Surrogate-model predictions

Compound & Method & Remark & Interfacial work of separation [J/m²] \\
\hline
R3m NiS(11-20) on P4/mmm CuAu(101) & ML-predicted r2SCAN+rVV10 & - & 1.51 \\
Hf(0001) on Y2Si2O7(111) (thortveitite structure) & ML-predicted r2SCAN+rVV10 & this method failed a lab check: a work of adhesion's change between two substrates & 1.64 \\
scandium monogermanide (010) on top of titanium diantimonide (101) & ML-predicted r2SCAN+rVV10 & - & 1.6 \\
ruthenium aluminide (111) on top of thulium oxysulfide (0001) & ML-predicted r2SCAN+rVV10 & this method failed a lab check: work of separation & 1.99 \\
yttrium dihydride (111) on top of Pd₃S(111) & ML-predicted r2SCAN+rVV10 & - & 2.59 \\
diiridium phosphide (100) on top of Ir₃Si(101) & ML-predicted r2SCAN+rVV10 & - & 5.07 \\
praseodymium dihydride (110) on top of barium metasilicate (001) & ML-predicted r2SCAN+rVV10 & this method failed a lab check: work of separation & 0.84 \\
molybdenum phosphide (10-10) on top of nickel carbide (01-12) & ML-predicted r2SCAN+rVV10 & - & 3.88 \\